Estimates for ideal, clean interfaces

Calculations on Im-3m Na (111) on a P63/mmc V2GaC (0001) substrate with ML-estimated r2SCAN+rVV10 yield a work per unit area to separate the interface into two free surfaces of 1.5 J/m².
With ML-estimated r2SCAN+rVV10, we obtain for Fm-3m Ir (110) on a R-3m BaSiF6 (11-20) substrate (remark: this method failed a lab check: work of separation) a work per unit area to separate the interface into two free surfaces of 0.49 J/m².
Calculations on I4/mmm Sr2TiO4(001) on P-3m1 Sm2O2Se(01-11) with ML-estimated r2SCAN+rVV10 yield a work per unit area to separate the interface into two free surfaces of 0.9 J/m².
Calculations on Mg(0001) on HfSi(210) (FeB structure) with ML-estimated r2SCAN+rVV10 (remark: this method has passed no lab check, and failed one on pairs that react) yield a reversible work per unit area to separate the interface into two free surfaces of 1.98 J/m².
With ML-estimated r2SCAN+rVV10, we obtain for Pm-3m LaMg(100) on Pm-3m SrTiO3(110) (remark: this method failed a lab check: work of separation) a work per unit area to separate the interface into two free surfaces of 1.73 J/m².
With ML-estimated r2SCAN+rVV10, we obtain for Fm-3m Pb (111) on a Fm-3m TbTe (100) substrate a work per unit area to separate the interface into two free surfaces of 0.72 J/m².
Calculations on P63/mcm Zr5Si3 (10-10) on an I-43d Y2C3 (100) substrate with ML-estimated r2SCAN+rVV10 yield a work per unit area to separate the interface into two free surfaces of 2.71 J/m².
Calculations on Pmmn RuB2 (100) on a P63/mmc ScTe (10-10) substrate with ML-estimated r2SCAN+rVV10 yield a work per unit area to separate the interface into two free surfaces of 1.17 J/m².